amorphous Si53Ti20Hf19Zr8 oxide by ML-r2SCAN+rVV10 (remark: a learned potential made the glass) -> E_form -3.21 eV/atom
Nb0.57Ca0.43O1.693N0.108 glass by ML-r2SCAN+rVV10 (remark: a learned potential made the glass) -> E_form -3.00 eV/atom
Ga44As15Sb31Se10 glass by ML-r2SCAN+rVV10 (remark: a learned potential made the glass) -> E_form -0.11 eV/atom
18.8In2O3·36.2MgO·15.4Ga2O3·29.5ZnO glass by ML-r2SCAN+rVV10 (remark: a learned potential made the glass) -> E_form -2.04 eV/atom
(SnO2)0.593(In2O3)0.163(ZnO)0.244 glass by ML-r2SCAN+rVV10 (remark: a learned potential made the glass) -> E_form -1.73 eV/atom
91.3HfO2·8.7Y2O3 glass by ML-r2SCAN+rVV10 (remark: a learned potential made the glass) -> E_form -3.76 eV/atom
54.1HfO2·35.4ZrO2·10.5Y2O3 glass by ML-r2SCAN+rVV10 (remark: a learned potential made the glass) -> E_form -3.75 eV/atom
Sb14P45Te41 glass by ML-r2SCAN+rVV10 (remark: a learned potential made the glass) -> E_form 0.12 eV/atom